tetragonal Ag1 Pt2 Y1 (space group P4/mmm, No. 123) by ML-DFT-r2SCAN => CIELAB lightness 82
Hf2NiCo (space group P21/m) by ML-DFT-r2SCAN => CIELAB lightness 79
tetragonal Hf1 Pd1 Zr2 (space group P4/mmm, No. 123) by ML-DFT-r2SCAN => CIELAB lightness 84
orthorhombic Al5 Hf6 V1 (space group Cmmm, No. 65) by ML-DFT-r2SCAN => CIELAB lightness 79
SrLaGa4 (space group P6/mmm) by ML-DFT-r2SCAN => CIELAB lightness 72
MgPt5Al (space group P4/mmm) by ML-DFT-r2SCAN => CIELAB lightness 83
Ba2Hf3In3Ag10 (space group Pm) by ML-DFT-r2SCAN => CIELAB lightness 79
triclinic Bi4 Pd3 Rh2 Ti15 (space group P1̄, No. 2) by ML-DFT-r2SCAN => CIELAB lightness 78
tetragonal Co1 Ti3 W6 (space group P4/mmm, No. 123) by ML-DFT-r2SCAN => CIELAB lightness 80
cubic B6 Co21 Zr2 (space group Fm3̄m, No. 225) by ML-DFT-r2SCAN => CIELAB lightness 80
hexagonal ordered Cd₀.₀₆₂₅Zn₀.₉₃₇₅ (space group P6̄m2, No. 187) by ML-r²SCAN+rVV10 => CIELAB lightness 92
tetragonal Al2 Fe4 Ga13 Pt3 (space group I4/mmm, No. 139) by ML-DFT-r2SCAN => CIELAB lightness 79
monoclinic Ca3 Ge4 In2 (space group P2₁/m, No. 11) by ML-DFT-r2SCAN => CIELAB lightness 78
tetragonal Ag24 Mn2 Pt10 Sc11 (space group I4/mmm, No. 139) by ML-DFT-r2SCAN => CIELAB lightness 77
orthorhombic Al1 As1 Cu1 Nb1 (space group Pmmm, No. 47) by ML-DFT-r2SCAN => CIELAB lightness 75
tetragonal Cu4 Pd1 Y5 (space group P4/mmm, No. 123) by ML-DFT-r2SCAN => CIELAB lightness 71